Ta3Sb/a-Al2O3 gate stack, with 2 interfacial O atoms per nm² by ML-r²SCAN (remark: a learned potential made the glass) => unrelaxed work of separation 1.62 J m-2
amorphous Fe74Si14Ti12 oxide by ML-r2SCAN with HSE06's shift (remark: a learned potential made the glass; this method failed a lab check) => estimated Tauc bandgap E_g 4.04 eV